# Learned estimates of DFT results for real and hypothetical materials

Li2CdIn8Sn3Se2S18 (P21)
functional: ML-hybrid DFT (HSE06)
electronic part of the relative permittivity (εel): 5.42